Values estimated by a neural network for known or invented materials (not first-principles results):

N₂Nb₃O₁₂SbTa₂ (Pma2)
functional: ML-r2SCAN meta-GGA
shear elastic modulus: 87 GPa

AgNi₂PbSc (P31m)
functional: ML-r2SCAN meta-GGA
incompressibility: 108 GPa